# Learned estimates of DFT results for real and hypothetical materials (not calculations)

Calculations on monolayer BiOI on NiSi2(110) with ML-r2SCAN+rVV10 yield a unrelaxed work of separation of 0.29 J/m².
With ML-r2SCAN, we obtain for O6Pa2Ra in P-31m, No. 162 a static dielectric constant of 15.6.